Estimates for ideal, clean interfaces

With ML-estimated r2SCAN+rVV10, we obtain for a cubic LaPb₃ (110)/InSe (0001) [P6̄m2] stack (remark: this method failed a lab check: work of separation) an interface separation energy of 0.53 J m-2.
Calculations on a β-Mo₂N (001)/cubic LaB₆ (111) stack with ML-estimated r2SCAN+rVV10 yield an interface separation energy of 2.18 J m-2.